% CuAlP1.6Sb0.4S6: ML-estimated band gap = 2.4 eV
% GaV4KO12: ML-estimated dielectric constant = 7.5
% Os2Tl: ML-estimated Debye temperature = 226 kelvins
% Na0.5K0.5O2: ML-estimated band gap = 1.8 eV
% Ni3O: ML-estimated formation energy = -0.52 eV per atom
% Gd2Ca2O5: ML-estimated formation energy = -3.6 eV per atom
% Tl2H2SeCl4O2: ML-estimated formation energy = -0.8 eV per atom
% Pb3V3La9K2Se25: ML-estimated volume per atom = 26.6 Å³